In place of calculations or measurements, all entries below give a machine-learned model's estimate of what the named method would yield. Some random noise has been added.

The surrogate HSE06 value of the defect-pair binding energy for a complex of Mg occupying one Zn site and one Mo atom in place of a host Zn atom at nearest-neighbour separation in ZnO (P63mc) (remark: all defects neutral) is about 1.0 eV.
Method: surrogate HSE06; property: complex binding energy (sum of the two neutral formation energies minus that of the neutral pair); structure: a defect pair in GaSb with the Mo_Ga substitutional defect next to Ti at a site normally held by Ga; value: 0.5 eV.
The entry for the nearest-neighbour configuration of a single Au interstitial and Zr substituting for Si in Si3N4 records the surrogate HSE06 defect binding energy (pair and separate parts all uncharged, positive means bound) as about 0.46 eV.
Entry for HfO2 (P21/c) containing Au at an interstitial site and an interstitial Ni atom as nearest neighbours: surrogate HSE06 binding energy (energy released when two neutral defects form a neutral pair) = about 2.1 eV.
The surrogate HSE06 data give the complex binding energy (sum of the two neutral formation energies minus that of the neutral pair) for Ba substituting for Ga immediately neighbouring Br substituting for As in GaAs as 2.3 eV.
The surrogate HSE06 pair binding energy (energy of the isolated neutral defects minus that of the neutral pair) for Fe substituting for Ga immediately neighbouring a single H interstitial in zinc-blende GaP is about 1.7 eV.
The neutral complex binding energy that surrogate HSE06 assigns to a defect pair in α-Al2O3 with the Hf-on-Al substitution next to C on the O sublattice is about 4.56 eV.
At the surrogate HSE06 level, the pairwise binding energy for P occupying one Ca site in the first coordination shell of one Co atom in an interstitial position in CaF2 (Fm-3m) (remark: all defects neutral) is 3.46 eV.
